Estimated by a model fitted to DFT

We ran estimated r2SCAN+rVV10 on Ti5Si3(10-10) covered by Ti(10-11) and found that its work of separation is 4.2 J m⁻².

We ran estimated r2SCAN+rVV10 on Ccce AuSn4(001) on I-42d CdGeAs2(101) (remark: this method failed a lab check: work of separation) and found that its work of separation is 0.7 J m⁻².

When Ba3P14(010) covered by CdTe(100) is calculated with estimated r2SCAN+rVV10, the work of separation is 0.6 J m⁻².

We ran estimated r2SCAN+rVV10 on Pm-3m FeNi3(110) on Immm K2PtS2(011) (remark: this method failed a lab check: work of separation) and found that its work of separation is 1.3 J m⁻².

We ran estimated r2SCAN+rVV10 on Im-3m Li(100) on Pm-3n V3Sb(100) and found that its work of separation is 1.8 J m⁻².

We ran estimated r2SCAN+rVV10 on TiB(001) covered by TiGe2(010) and found that its work of separation is 3.1 J m⁻².

We ran estimated r2SCAN+rVV10 on Ce(111) on YB2(10−11) (aluminium diboride structure) (remark: this method has passed no lab check, and failed one on pairs that react) and found that its work of separation is 2.4 J m⁻².

When SnTe(100) covered by PtSn(10-11) is calculated with estimated r2SCAN+rVV10 (remark: this method failed a lab check: work of separation), the work of separation is 1.6 J m⁻².

When InGaSb2(100) [zincblende (110)] covered by Nb(110) is calculated with estimated r2SCAN+rVV10 (remark: this method failed a lab check: work of separation), the work of separation is 2.4 J m⁻².

We ran estimated r2SCAN+rVV10 on P21/c LaVO4(011) on C2/m In2Ge2O7(010) and found that its work of separation is 1.2 J m⁻².

We ran estimated r2SCAN+rVV10 on MgSe(100) covered by cubic La(111) (remark: this method failed a lab check: work of separation) and found that its work of separation is 1.2 J m⁻².

When hexagonal MoS2(0001) covered by YP(100) is calculated with estimated r2SCAN+rVV10 (remark: this method failed a lab check: work of separation), the work of separation is 0.5 J m⁻².

We ran estimated r2SCAN+rVV10 on Ti2AlN(0001) covered by Ti3AlC(110) and found that its work of separation is 4.3 J m⁻².

When CaS(100) covered by LuNiSb(100) is calculated with estimated r2SCAN+rVV10, the work of separation is 0.8 J m⁻².

We ran estimated r2SCAN+rVV10 on TiGe2(010) covered by cubic TaN(100) and found that its work of separation is 2.1 J m⁻².

We ran estimated r2SCAN+rVV10 on InP(111)A covered by YB4(100) (remark: this method failed a lab check: work of separation) and found that its work of separation is 2.2 J m⁻².

We ran estimated r2SCAN+rVV10 on RbSmS2(0001) covered by HfGe2(021) (remark: this method failed a lab check: work of separation) and found that its work of separation is 0.3 J m⁻².

We ran estimated r2SCAN+rVV10 on K2PtCl6(100) covered by Pt3Si(11-1) (remark: this method failed a lab check: work of separation) and found that its work of separation is 0.5 J m⁻².

When a Cr(110)/IrSi(011) stack is calculated with estimated r2SCAN+rVV10 (remark: this method has passed no lab check, and failed one on pairs that react), the work of separation is 3.6 J m⁻².

When Pm-3m ZrRu(110) on Fd-3m YIr2(110) is calculated with estimated r2SCAN+rVV10, the work of separation is 4.2 J m⁻².

When Pm-3m TbMg(110) on I4/mmm Gd2BiO2(001) is calculated with estimated r2SCAN+rVV10, the work of separation is 2 J m⁻².

When a Ca(111)/NiSi(011) stack is calculated with estimated r2SCAN+rVV10 (remark: this method has passed no lab check, and failed one on pairs that react), the work of separation is 2.7 J m⁻².

We ran estimated r2SCAN+rVV10 on AlPO4(0001) covered by SrCaGe(001) and found that its work of separation is 2.2 J m⁻².

When a La(001)/rutile-type SiO2(110) stack is calculated with estimated r2SCAN+rVV10 (remark: this method failed a lab check: a work of adhesion's change between two substrates), the work of separation is 1.7 J m⁻².

We ran estimated r2SCAN+rVV10 on KNdTe2(10-11) covered by FeNi3(111) (remark: this method failed a lab check: work of separation) and found that its work of separation is 1.1 J m⁻².

When Cu2GeTe3(010) covered by Mo3B2(201) is calculated with estimated r2SCAN+rVV10, the work of separation is 2.2 J m⁻².

When Sb(0001) covered by SrPd5(10-10) is calculated with estimated r2SCAN+rVV10, the work of separation is 2.4 J m⁻².

We ran estimated r2SCAN+rVV10 on Te2O5(100) covered by WB2(0001) (remark: this method failed a lab check: work of separation) and found that its work of separation is 4 J m⁻².

We ran estimated r2SCAN+rVV10 on t-HfO2(100) covered by Ti9Se2(100) (remark: this method failed a lab check: work of separation) and found that its work of separation is 2.4 J m⁻².

When P4/mbm V3B2(100) on Fm-3m Rh(110) is calculated with estimated r2SCAN+rVV10, the work of separation is 6.2 J m⁻².

We ran estimated r2SCAN+rVV10 on Ccce AuSn4(001) on Im-3m Mo(110) and found that its work of separation is 2.8 J m⁻².

We ran estimated r2SCAN+rVV10 on CoAl(110) covered by ScTe(10-10) and found that its work of separation is 1.3 J m⁻².